Learned estimates of DFT results for known or invented materials (not calculations).

| Crystal | Space group | Case | Method | Phonon thermal conductivity of the isotopically pure crystal [W/(m K)] |
|---|---|---|---|---|
| NiHfO3 | R3c | absolute temperature 300 K | ML-r2SCAN | 11 |
| C2H7O8PSr | P21/c | absolute temperature 300 K | ML-r2SCAN | 1.5 |